- Cu2MgSnSe2S2 [Fmm2, #42], point defect C(Se): ML-r²SCAN with HSE06 band edges (remark: further charges may be stable) transition level ε(0/-1) measured from the VBM 0.52 eV
- Cu2CdSnSe2S2 [Fmm2, #42], point defect N(Se): ML-DD-RSH-CAM (remark: further charges may be stable) transition level ε(0/-1) measured from the VBM 0.78 eV
- TiS2 (titanium sulfide) [R3m, #160], point defect S(Ti): ML-r²SCAN+rVV10 with HSE06 band edges (remark: further charges may be stable) transition level ε(0/-1) measured from the VBM 0.51 eV
- Ge5Si11 [Cm, #8], point defect Al(Ge): ML-r²SCAN with HSE06 band edges (remark: further charges may be stable) transition level ε(0/-1) measured from the VBM 0.02 eV
- double perovskite Sr2InTaO6, point defect N(O): ML-r²SCAN with HSE06 band edges (remark: further charges may be stable) transition level ε(0/-1) measured from the VBM 2.13 eV
- HgGa4P4S [R3m, #160], point defect O(P): ML-r²SCAN with HSE06 band edges (remark: further charges may be stable) transition level ε(0/-1) measured from the VBM 1.14 eV
- GaAl3Sb4 (gallium aluminum antimonide) [P-43m, #215], point defect As(Al): ML-r²SCAN+rVV10 with HSE06 band edges (remark: further charges may be stable) transition level ε(0/-1) measured from the VBM 1.33 eV
- (H3O)LiSO4 [Pna21], N on O's site: ML-HSE06 hybrid DFT (remark: further charges may be stable) transition level ε(0/-1) measured from the VBM 2.06 eV
- GaY7O12 (gallium yttrium oxide) [C2/c, #15], point defect N(O): ML-HSE06 hybrid DFT (remark: further charges may be stable) transition level ε(0/-1) measured from the VBM 2.22 eV
- LiMg2Al2PTe4 [P21], N on P's site: ML-HSE06 hybrid DFT (remark: further charges may be stable) transition level ε(0/-1) measured from the VBM 2.35 eV
- Sr3Ga2N4 (strontium gallium nitride) [C2/c, #15], point defect Ga(N): ML-HSE06 hybrid DFT (remark: further charges may be stable) transition level ε(0/-1) measured from the VBM 1.69 eV
- Cu2SiSeS2 [Imm2, #44], point defect Al(Si): ML-HSE06 hybrid DFT (remark: further charges may be stable) transition level ε(0/-1) measured from the VBM 0.06 eV
- GaAlO3 (gallium aluminum oxide) [R32, #155], point defect Fe(Ga): ML-HSE06 hybrid DFT (remark: further charges may be stable) transition level ε(0/-1) measured from the VBM 4.28 eV
- Sr3Ta6Si4O26 [P-62m, #189], point defect Mn(Si): ML-HSE06 hybrid DFT (remark: further charges may be stable) transition level ε(0/-1) measured from the VBM 2.49 eV
- RbLiThO3 (rubidium lithium thorium oxide) [P2221, #17], point defect Rb(i): ML-r²SCAN with HSE06 band edges (remark: further charges may be stable) transition level ε(0/-1) measured from the VBM 4.82 eV
- Zn2SiO4 [I-42d], Ga on Zn's site: ML-HSE06 hybrid DFT (remark: further charges may be stable) transition level ε(0/-1) measured from the VBM 4.76 eV
- C16H18Se2 [P-1, #2], point defect N(Se): ML-DD-RSH-CAM (remark: further charges may be stable) transition level ε(0/-1) measured from the VBM 2.99 eV
- CsHfON [Pca21, #29], point defect Cl(O): ML-r²SCAN with HSE06 band edges (remark: further charges may be stable) transition level ε(0/-1) measured from the VBM 3.74 eV
- Mg2Si2AsP3 [C2, #5], point defect V(Mg): ML-DD-RSH-CAM (remark: further charges may be stable) transition level ε(0/-1) measured from the VBM 0.65 eV
- 1:2 ordered perovskite Ba3MgNb2O9, point defect V(Nb): ML-r²SCAN with HSE06 band edges (remark: further charges may be stable) transition level ε(0/-1) measured from the VBM 1.76 eV
- S [P3121, #152], point defect N(S): ML-HSE06 hybrid DFT (remark: further charges may be stable) transition level ε(0/-1) measured from the VBM 1.26 eV
- Fr3MgH5 (francium magnesium hydride) [I4/mcm, #140], point defect V(H): ML-HSE06 hybrid DFT (remark: further charges may be stable) transition level ε(0/-1) measured from the VBM 3.35 eV
- InGa2As3 (indium gallium arsenide) [Cc, #9], point defect Mg(In): ML-HSE06 hybrid DFT (remark: further charges may be stable) transition level ε(0/-1) measured from the VBM 0.01 eV
- C5H5AgBrN3O3 [P21212, #18], point defect V(N): ML-HSE06 hybrid DFT (remark: further charges may be stable) transition level ε(0/-1) measured from the VBM 2.34 eV
- Sn2MgGeTe4 [I-42m], Al on Ge's site: ML-r²SCAN+rVV10 with HSE06 band edges (remark: further charges may be stable) transition level ε(0/-1) measured from the VBM 0.16 eV
- Ca3La2N4 (calcium lanthanum nitride) [Pnnm, #58], point defect Hf(La): ML-r²SCAN with HSE06 band edges (remark: further charges may be stable) transition level ε(0/-1) measured from the VBM 1.99 eV
- KBiTi2O6 (potassium bismuth titanium oxide) [I4mm, #107], point defect N(O): ML-r²SCAN with HSE06 band edges (remark: further charges may be stable) transition level ε(0/-1) measured from the VBM 1.26 eV
- GaAlP2 (gallium aluminum phosphide) [R3m, #160], point defect Te(P): ML-HSE06 hybrid DFT (remark: further charges may be stable) transition level ε(0/-1) measured from the VBM 2.43 eV
- ScAsS3 [Pnma], Mo on As's site: ML-HSE06 hybrid DFT (remark: further charges may be stable) transition level ε(0/-1) measured from the VBM 1.41 eV
- Zn2V2O7 (zinc vanadium oxide) [C2/c, #15], point defect Li(Zn): ML-DD-RSH-CAM (remark: further charges may be stable) transition level ε(0/-1) measured from the VBM 1.80 eV
- Al5As3S3 [Pc, #7], point defect N(Al): ML-HSE06 hybrid DFT (remark: further charges may be stable) transition level ε(0/-1) measured from the VBM 1.49 eV
- CaGa2O4 (calcium gallium oxide) [Cmcm, #63], point defect Ca(Ga): ML-HSE06 hybrid DFT (remark: further charges may be stable) transition level ε(0/-1) measured from the VBM 0.71 eV